Calculated results with some random noise added

compound	symmetry	case	theory	remark	result
beta-Ga2O3	C2/m	Hf on Ga's site next to N on O's site	approximate HSE06	-	binding energy of the complex for Fermi level at the host's own trapped hole's level (energy cost of separating the pair) -2.2 eV
InGaZnO4	P2/m	Sn on In's site next to interstitial O, an ordered alloy	approximate HSE06	-	binding energy of the complex for (Sn<sub>In</sub>–O<sub>i</sub>)<sup>2+</sup> formed from Sn<sub>In</sub><sup>+</sup> + O<sub>i</sub><sup>+</sup> (energy cost of separating the pair) -0.84 eV
4H-SiC	P63mc	Al on Si's site next to As on Si's site	approximate HSE06	-	binding energy of the complex for n-type limit, E<sub>F</sub> = E<sub>c</sub> (energy cost of separating the pair) 0.42 eV
cuprite (Cu<sub>2</sub>O)	-	O monovacancy complexed with a Mg atom occupying a Cu lattice site	approximate HSE06	Mg_Cu–v_O(0) has rearranged away from the named sites	binding energy of the complex for (Mg<sub>Cu</sub>–V<sub>O</sub>)<sup>0</sup> formed from Mg<sub>Cu</sub><sup>0</sup> + V<sub>O</sub><sup>0</sup> (energy cost of separating the pair) 0.23 eV
beta-Si<sub>3</sub>N<sub>4</sub>	-	P atom occupying a Si lattice site complexed with a Mg atom occupying a Si lattice site	approximate HSE06	-	binding energy of the complex for neutral defects (energy cost of separating the pair) 5.27 eV
rhombohedral LaAlO3	R-3c	Ca on La's site next to a vacancy of La	approximate HSE06	the host may rearrange around Ca_La–v_La(+1); a lower state of Ca_La–v_La(+1) may be missing	binding energy of the complex for p-type limit, E<sub>F</sub> = E<sub>v</sub> (energy cost of separating the pair) 1.43 eV
α-SnO	P4/nmm, no. 129	H interstitial complexed with a Sn monovacancy	approximate HSE06	-	binding energy of the complex for (V<sub>Sn</sub>–H<sub>i</sub>)<sup>-</sup> formed from V<sub>Sn</sub><sup>2-</sup> + H<sub>i</sub><sup>+</sup> (energy cost of separating the pair) 1.73 eV
diamond cubic Si	-	substitutional Sn complexed with substitutional S	approximate HSE06	-	binding energy of the complex for E<sub>F</sub> = E<sub>v</sub> + E<sub>g</sub>/2 (energy cost of separating the pair) 0.55 eV
monoclinic HfO2	P21/c	La on Hf's site next to Sc on Hf's site	approximate HSE06	-	binding energy of the complex for E<sub>F</sub> = E<sub>v</sub> + E<sub>g</sub>/2 (energy cost of separating the pair) -0.63 eV
wurtzite AlN	P63mc	Hf on Al's site next to O on N's site	approximate HSE06	-	binding energy of the complex for (Hf<sub>Al</sub>–O<sub>N</sub>)<sup>2+</sup> formed from Hf<sub>Al</sub><sup>+</sup> + O<sub>N</sub><sup>+</sup> (energy cost of separating the pair) -0.61 eV
wurtzite ZnO	-	O monovacancy complexed with a Cl atom occupying an O lattice site	approximate HSE06	-	binding energy of the complex for n-type limit, E<sub>F</sub> = E<sub>c</sub> (energy cost of separating the pair) -0.27 eV
cubic diamond (C)	-	substitutional O complexed with substitutional Be	approximate HSE06	-	binding energy of the complex for neutral defects (energy cost of separating the pair) 6.54 eV
bixbyite In<sub>2</sub>O<sub>3</sub>	Ia-3, no. 206	H interstitial complexed with a Hf atom occupying an In lattice site	approximate HSE06	-	binding energy of the complex for (Hf<sub>In</sub>–H<sub>i</sub>)<sup>2+</sup> formed from Hf<sub>In</sub><sup>+</sup> + H<sub>i</sub><sup>+</sup> (energy cost of separating the pair) -0.22 eV
ordered Hf<sub>0.5</sub>Zr<sub>0.5</sub>O<sub>2</sub>	Pc, no. 7	Y atom occupying a Hf lattice site complexed with a W atom occupying a Hf lattice site, atomically ordered alloy	approximate HSE06	some electrons of W_Hf–Y_Hf(-4) may be the host's own; some electrons of W_Hf(-3) may be the host's own	binding energy of the complex for (W<sub>Hf</sub>–Y<sub>Hf</sub>)<sup>4-</sup> formed from W<sub>Hf</sub><sup>3-</sup> + Y<sub>Hf</sub><sup>-</sup> (energy cost of separating the pair) -0.4 eV
Si2N2O	Cmc21	Al on Si's site next to Al on Si's site	approximate HSE06	-	binding energy of the complex for E<sub>F</sub> = E<sub>v</sub> + E<sub>g</sub>/2 (energy cost of separating the pair) -0.88 eV
α-Al<sub>2</sub>O<sub>3</sub>	R-3c, no. 167	F atom occupying an O lattice site complexed with a F atom occupying an O lattice site	approximate HSE06	-	binding energy of the complex for (F<sub>O</sub>–F<sub>O</sub>)<sup>0</sup> formed from F<sub>O</sub><sup>-</sup> + F<sub>O</sub><sup>+</sup> (energy cost of separating the pair) 1.39 eV
quartz (SiO<sub>2</sub>)	P3<sub>2</sub>21, no. 154	K interstitial complexed with a Ge atom occupying a Si lattice site	approximate HSE06	-	binding energy of the complex for p-type limit, E<sub>F</sub> = E<sub>v</sub> (energy cost of separating the pair) 0.22 eV
α-Ge	-	H interstitial complexed with the H interstitial	approximate HSE06	-	binding energy of the complex for (H<sub>i</sub>–H<sub>i</sub>)<sup>0</sup> formed from H<sub>i</sub><sup>-</sup> + H<sub>i</sub><sup>+</sup> (energy cost of separating the pair) 2.34 eV
rutile TiO<sub>2</sub>	P4<sub>2</sub>/mnm, no. 136	O monovacancy complexed with a Ga atom occupying a Ti lattice site	approximate HSE06	sensitive to the host's soft mode	binding energy of the complex for E<sub>F</sub> = E<sub>v</sub> + E<sub>g</sub>/2 (energy cost of separating the pair) 0.58 eV
wurtzite GaN	-	H interstitial complexed with a N monovacancy	approximate HSE06	the atom fills the vacancy	binding energy of the complex for (V<sub>N</sub>–H<sub>i</sub>)<sup>2+</sup> formed from V<sub>N</sub><sup>+</sup> + H<sub>i</sub><sup>+</sup> (energy cost of separating the pair) 1.09 eV
rock-salt MgO	-	Mg monovacancy complexed with a Na atom occupying a Mg lattice site	approximate HSE06	-	binding energy of the complex for E<sub>F</sub> = E<sub>v</sub> + E<sub>g</sub>/2 (energy cost of separating the pair) -1.06 eV
rutile GeO<sub>2</sub>	P4<sub>2</sub>/mnm, no. 136	N atom occupying an O lattice site complexed with an Al atom occupying a Ge lattice site	approximate HSE06	Al_Ge–N_O(+3) has rearranged away from the named sites; the host may rearrange around N_O(+4)	binding energy of the complex for (Al<sub>Ge</sub>–N<sub>O</sub>)<sup>3+</sup> formed from Al<sub>Ge</sub><sup>-</sup> + N<sub>O</sub><sup>4+</sup> (energy cost of separating the pair) 2.63 eV
hexagonal BN	-	C atom occupying a N lattice site complexed with an Al atom occupying a B lattice site	approximate HSE06	-	binding energy of the complex for neutral defects (energy cost of separating the pair) -0.24 eV
zircon-type ZrSiO<sub>4</sub>	-	H interstitial complexed with a F atom occupying an O lattice site	approximate HSE06	the host may rearrange around F_O(-1)	binding energy of the complex for (F<sub>O</sub>–H<sub>i</sub>)<sup>2-</sup> formed from F<sub>O</sub><sup>-</sup> + H<sub>i</sub><sup>-</sup> (energy cost of separating the pair) -0.13 eV
wurtzite BeO	P6<sub>3</sub>mc, no. 186	F atom occupying an O lattice site complexed with a B atom occupying a Be lattice site	approximate HSE06	B_Be–F_O can rearrange into a lower defect	binding energy of the complex for (B<sub>Be</sub>–F<sub>O</sub>)<sup>2+</sup> formed from B<sub>Be</sub><sup>+</sup> + F<sub>O</sub><sup>+</sup> (energy cost of separating the pair) -0.87 eV
zinc-blende AlAs	-	Al monovacancy complexed with a Te atom occupying an As lattice site	approximate HSE06	v_Al(+1) can rearrange into a lower defect; v_Al can rearrange into a lower defect	binding energy of the complex for p-type limit, E<sub>F</sub> = E<sub>v</sub> (energy cost of separating the pair) 0.44 eV
hafnon (HfSiO<sub>4</sub>)	-	Si monovacancy complexed with a Ti atom occupying a Hf lattice site	approximate HSE06	the host may rearrange around Ti_Hf–v_Si(-5); Ti_Hf–v_Si(-5) may not be converged; Ti_Hf–v_Si can rearrange into a lower defect; v_Si(-4) may not be converged; v_Si can rearrange into a lower defect	binding energy of the complex for n-type limit, E<sub>F</sub> = E<sub>c</sub> (energy cost of separating the pair) -1.75 eV
cubic Y<sub>2</sub>O<sub>3</sub>	Ia-3, no. 206	F atom occupying an O lattice site complexed with an Al atom occupying an Y lattice site	approximate HSE06	-	binding energy of the complex for Fermi level at the host's own trapped hole's level (energy cost of separating the pair) -0.82 eV
zinc-blende GaAs	-	Ga monovacancy complexed with a Te atom occupying an As lattice site	approximate HSE06	v_Ga can rearrange into a lower defect	binding energy of the complex for neutral defects (energy cost of separating the pair) 1.84 eV
2H-MoS<sub>2</sub>	P6<sub>3</sub>/mmc, no. 194	W atom occupying a Mo lattice site complexed with a Cl atom occupying a S lattice site	approximate HSE06	-	binding energy of the complex for neutral defects (energy cost of separating the pair) -0.16 eV
cubic ZnS	-	H interstitial complexed with a Cl atom occupying a S lattice site	approximate HSE06	Cl_S–H_i(+2) is lower with its parts further apart	binding energy of the complex for (Cl<sub>S</sub>–H<sub>i</sub>)<sup>2+</sup> formed from Cl<sub>S</sub><sup>+</sup> + H<sub>i</sub><sup>+</sup> (energy cost of separating the pair) -0.5 eV